Surrogate-model predictions

We ran ML-predicted r2SCAN+rVV10 on P4/nmm ZrSiS(001) on Cc Cu2SiS3(010) (remark: this method failed a lab check: work of separation) and found that its work of separation is 0.54 J/m². When a Cr3C2(100) [Pnma]/CsPbCl3(110) [Pm-3m] stack is calculated with ML-predicted r2SCAN+rVV10 (remark: this method failed a lab check: work of separation), the work of separation is 1.31 J/m². When a SrMg2As2(10-11) [P-3m1]/K2PtS2(011) [Immm] stack is calculated with ML-predicted r2SCAN+rVV10, the work of separation is 0.41 J/m². When Cmcm CsCuO(110) on I-42d AgAlTe2(101) is calculated with ML-predicted r2SCAN+rVV10, the work of separation is 0.38 J/m². We ran ML-predicted r2SCAN+rVV10 on a BaNbO3(100) [Pm-3m]/Ta(111) [Im-3m] stack and found that its work of separation is 3.18 J/m². When Pm-3m NbRh3(100) on P63mc ZnO(11-20) is calculated with ML-predicted r2SCAN+rVV10 (remark: this method failed a lab check: work of separation), the work of separation is 3.23 J/m². We ran ML-predicted r2SCAN+rVV10 on Mo(110)/O-terminated PdCoO2(0001) (remark: this method has passed no lab check, and failed one on pairs that react) and found that its work of separation is 4.45 J/m². When I4/mmm ZrH2(112) on F-43m SiGe(110) is calculated with ML-predicted r2SCAN+rVV10 (remark: this method failed a lab check: work of separation), the work of separation is 2.31 J/m².